Estimated by a model fitted to DFT

ML-estimated r2SCAN+rVV10 gives a film of Pb (111) on LaAlO<sub>3</sub> (10−10) (remark: this method failed a lab check: a work of adhesion's change between two substrates) a work of separation W<sub>sep</sub> of 0.49 J/m^2.
ML-estimated r2SCAN+rVV10 predicts that hexagonal BaAg<sub>5</sub> (11-21) grown on B1 LaBi (100) has a work of separation W<sub>sep</sub> of 1.1 J/m^2.
ML-estimated r2SCAN+rVV10 predicts that hexagonal Ti (0001) grown on tetragonal FePt (001) has a work of separation W<sub>sep</sub> of 6.16 J/m^2.
ML-estimated r2SCAN+rVV10 gives P-4m2 Si3Ge(112) [diamond structure (110)] on R-3 TiNb3O6(10-11) a work of separation W<sub>sep</sub> of 1.77 J/m^2.
ML-estimated r2SCAN+rVV10 predicts that MgCu2-type HfMo<sub>2</sub> (110) grown on orthorhombic Ba<sub>2</sub>ZnSb<sub>2</sub> (011) (remark: this method failed a lab check: work of separation) has a work of separation W<sub>sep</sub> of 2.06 J/m^2.
ML-estimated r2SCAN+rVV10 predicts that cubic LaMg (110) grown on full-Heusler Co<sub>2</sub>FeSi (110) has a work of separation W<sub>sep</sub> of 3 J/m^2.
ML-estimated r2SCAN+rVV10 gives Fm-3m ScSb(100) on I-42d MgSiAs2(101) (remark: this method failed a lab check: work of separation) a work of separation W<sub>sep</sub> of 0.83 J/m^2.
ML-estimated r2SCAN+rVV10 predicts that I4/mmm NbPd3(001) on Pm-3m TiIr3(110) has a work of separation W<sub>sep</sub> of 5.87 J/m^2.
ML-estimated r2SCAN+rVV10 gives hexagonal Mg (0001) grown on CuAu-I-type MnPt (001) a work of separation W<sub>sep</sub> of 2.83 J/m^2.
ML-estimated r2SCAN+rVV10 gives hexagonal Ti (10-10) grown on hexagonal Hf (10-10) a work of separation W<sub>sep</sub> of 3.96 J/m^2.
ML-estimated r2SCAN+rVV10 predicts that tetragonal Ta<sub>4</sub>N<sub>5</sub> (001) grown on orthorhombic SrSi<sub>6</sub>N<sub>8</sub> (100) (remark: this method failed a lab check: work of separation) has a work of separation W<sub>sep</sub> of 2.37 J/m^2.
ML-estimated r2SCAN+rVV10 predicts that hexagonal Sr (10-10) grown on FeB-type TiB (001) has a work of separation W<sub>sep</sub> of 1.89 J/m^2.
ML-estimated r2SCAN+rVV10 predicts that rhombohedral Al<sub>6</sub>Ge<sub>5</sub> (10-11) grown on orthorhombic ScAlN<sub>2</sub> (100) [wurtzite (11-20)] has a work of separation W<sub>sep</sub> of 2.12 J/m^2.
ML-estimated r2SCAN+rVV10 predicts that P63/mmc AuSn(10-10) on P6/mmm LaCu2(10-11) has a work of separation W<sub>sep</sub> of 2.3 J/m^2.
ML-estimated r2SCAN+rVV10 predicts that tetragonal TiAl<sub>3</sub> (101) grown on fcc Cu (100) has a work of separation W<sub>sep</sub> of 3.24 J/m^2.
ML-estimated r2SCAN+rVV10 predicts that B2 NdCd (110) grown on NaCl-type KH (110) (remark: this method failed a lab check: work of separation) has a work of separation W<sub>sep</sub> of 1.1 J/m^2.
ML-estimated r2SCAN+rVV10 predicts that Pm-3m TlCl(110) on Fd-3m La2Hf2O7(110) has a work of separation W<sub>sep</sub> of 0.64 J/m^2.
ML-estimated r2SCAN+rVV10 gives orthorhombic VB (010) grown on monoclinic Ba<sub>2</sub>Bi<sub>2</sub>O<sub>5</sub> (10-1) (remark: this method failed a lab check: work of separation) a work of separation W<sub>sep</sub> of 2.3 J/m^2.
ML-estimated r2SCAN+rVV10 predicts that I4/mmm BaO2(110) on I41/amd Mg2NF(001) has a work of separation W<sub>sep</sub> of 1 J/m^2.
ML-estimated r2SCAN+rVV10 gives cubic NiAl (110) grown on orthorhombic FeAl<sub>6</sub> (001) a work of separation W<sub>sep</sub> of 2.87 J/m^2.
ML-estimated r2SCAN+rVV10 predicts that hexagonal Zr (0001) grown on trigonal HfSe<sub>2</sub> (0001) (remark: this method failed a lab check: work of separation) has a work of separation W<sub>sep</sub> of 1.75 J/m^2.
ML-estimated r2SCAN+rVV10 gives orthorhombic PtGe (001) grown on α-Co<sub>2</sub>Si (101) a work of separation W<sub>sep</sub> of 3.46 J/m^2.
ML-estimated r2SCAN+rVV10 gives face-centered cubic Pd (100) grown on B1 LuN (100) (remark: this method failed a lab check: work of separation) a work of separation W<sub>sep</sub> of 2.49 J/m^2.
ML-estimated r2SCAN+rVV10 gives P21/c HfO2(10-1) on P4/nmm AgLaOS(001) a work of separation W<sub>sep</sub> of 0.89 J/m^2.
ML-estimated r2SCAN+rVV10 predicts that trigonal Ta<sub>2</sub>C (01-11) grown on tetragonal TaRu (101) has a work of separation W<sub>sep</sub> of 4.36 J/m^2.
ML-estimated r2SCAN+rVV10 gives cubic RuAl (100) grown on tetragonal K<sub>2</sub>MgH<sub>4</sub> (001) (remark: this method failed a lab check: work of separation) a work of separation W<sub>sep</sub> of 1.34 J/m^2.
ML-estimated r2SCAN+rVV10 gives trigonal Tm<sub>2</sub>O<sub>2</sub>S (0001) grown on orthorhombic InGaN<sub>2</sub> (010) [wurtzite (10-10)] a work of separation W<sub>sep</sub> of 1.68 J/m^2.
ML-estimated r2SCAN+rVV10 predicts that P4/nmm LiOH(001) on Fm-3m BaSe(100) has a work of separation W<sub>sep</sub> of 0.44 J/m^2.
ML-estimated r2SCAN+rVV10 gives orthorhombic Ni<sub>2</sub>Si (001) grown on CsCl-type HoRh (100) a work of separation W<sub>sep</sub> of 4.54 J/m^2.
ML-estimated r2SCAN+rVV10 predicts that hexagonal Pd<sub>2</sub>Ge (10-10) grown on tetragonal Na<sub>2</sub>HgO<sub>2</sub> (001) (remark: this method failed a lab check: work of separation) has a work of separation W<sub>sep</sub> of 0.86 J/m^2.
ML-estimated r2SCAN+rVV10 predicts that tetragonal Nb<sub>3</sub>B<sub>2</sub> (110) grown on cubic HoTl (110) has a work of separation W<sub>sep</sub> of 3.24 J/m^2.
ML-estimated r2SCAN+rVV10 gives hexagonal AuSn (10-10) grown on cubic Cu<sub>3</sub>Au (100) a work of separation W<sub>sep</sub> of 2.18 J/m^2.